Machine-learning estimates for known or invented materials

With ML-r2SCAN with spin–orbit coupling, we obtain for the calcium magnesium chromium oxide CaMgCr2O8 [P-3m1, No. 164] a spin-splitting coefficient αVB of 0.0000 eV Å.
Calculations on C12H16FPS4 [P-1, No. 2] with ML-r2SCAN with spin–orbit coupling yield a spin-splitting coefficient αVB of 0.0000 eV Å.
With ML-r2SCAN with spin–orbit coupling, we obtain for Li2SeI6 [P-31m] a spin-splitting coefficient αVB of 0.0000 eV Å.
With ML-r2SCAN with spin–orbit coupling, we obtain for K5AgAs2 [P63/mmc] a spin-splitting coefficient αVB of 0.0000 eV Å.